Approximate values: calculated results with some random noise added.

If approximate DFT (r2SCAN) is used for vacancy-assisted diffusion of substitutional S on O sites in monoclinic zirconium dioxide (q = 0) (remark: In HSE06, in the smaller cell, the end of a hop relaxed to below the form that HSE06's barrier counts from, so that barrier may be too low by about 0.1 eV), the resulting (1 0 0) in-plane migration barrier (upper bound) is about 2.49 eV.
Note on a La substitutional on Zr adjacent to a Ga substitutional on Hf in ordered Hf0.5Zr0.5O2 (No. 7, compositionally ordered alloy): metastable charge-state transition level (-/2-) referenced to the VBM with approximate DFT (r2SCAN) is 0.62 eV.
Approximate DFT (r2SCAN) | Cl as an interstitial at the interface of Si0.5Ge0.5 on Ge(001) (0.78×10¹⁴ per cm²) (remark: the alloy is an ordered stand-in) | dopant energy at the interface relative to that in bulk Si0.5Ge0.5 | about 0.2 eV
Approximate hybrid DFT (HSE06) metastable charge-state transition level (2+/+) under the CBM for a N substitutional on O adjacent to an Ag substitutional on Zn in ZnO (zinc oxide): 1.3 eV.
For a N substitutional on O adjacent to a N substitutional on O in cuprite copper(I) oxide, the binding energy for N_O^{-} + N_O^{-} → (N_O–N_O)^{2-} (energy cost of separating the pair) expected from approximate DFT (r2SCAN) is about -0.35 eV.
What does approximate r²SCAN+rVV10 with HSE06 band edges give for the Ev(La2SiO5) - Ev(KBr) of P21/c La2SiO5(010) on Fm-3m KBr(100)? 0.03 eV.
We report the approximate r²SCAN (Ansatz, on VASP's structure) E_seg relative to the bulk for C substituting for Ge in plane 5 (site 3, 3 Ge and 1 Si neighbors) at the a-Ti0.50(Si,Ge)0.50/Si0.5Ge0.5 interface, sample 9 as about 0.35 eV.
Property: Ev(Ba2ZnN2) - Ev(FeAs2); system: the Ba2ZnN2(001)/FeAs2(101) heterojunction; approximate r²SCAN+rVV10 with HSE06 band edges value: -0.52 eV.
When the C_Si defect at film site 1 of Si/a-Ti0.50Si0.50 interface sample 1 (coordination environment: 4 Ti, 1 Si) is treated with approximate HSE06 + SOC, the ΔΦBn is -0.15 eV.
Question: For Al on Si's site next to Al on Si's site in alpha-quartz SiO2 (P3221), what is the binding energy for neutral pair from neutral constituents (energy cost of separating the pair) in approximate hybrid DFT (HSE06)? Answer: 0.0 eV.
For the metastable charge-state transition level (+/0) referenced to the VBM of a missing Ti atom adjacent to a Nb substitutional on Ti in antiferrodistortive STO (remark: sensitive to the host's soft mode; the perfect host can distort, which the reference lacks; the host may rearrange around Nb_Ti–v_Ti(+1); the host may rearrange around Nb_Ti–v_Ti(0); Nb_Ti–v_Ti can rearrange into a lower defect), approximate DFT (r2SCAN) yields about 0.64 eV.
Note on NbRh on β-Ga2O3(100) (remark: this method failed its lab check): n-type Schottky barrier with approximate r²SCAN with HSE06 band edges is 0.47 eV.
Modelling a missing C atom adjacent to a Sc substitutional on Si in 4H-silicon carbide (No. 186) with approximate DFT (r2SCAN), one finds that the charge-state transition level (+/0) referenced to the VBM is about 1.0 eV.
System: a S substitutional on O in bixbyite indium(III) oxide (No. 206); functional: approximate hybrid DFT (HSE06); charge-state transition level (2+/0) referenced to the VBM: 1.33 eV.
Approximate r²SCAN with HSE06 band edges predicts the p-type Schottky barrier for the Hf3Rh5–6H-SiC(000-1) interface (remark: this method failed its lab check) to be 1.63 eV.
With approximate hybrid DFT (HSE06), the dopant energy at the interface relative to that in bulk InP for substitutional Mg on the Ga or In site at the In0.5Ga0.5As/InP(001) heterointerface (incorporated dose: 1.43x10^14 at/cm2) is -0.2 eV.
Next is He diffusing interstitially in ordered crystalline IGZO (q = 0), where approximate DFT (r2SCAN) puts the (0 0 1) in-plane migration barrier (upper bound) at 1.64 eV.
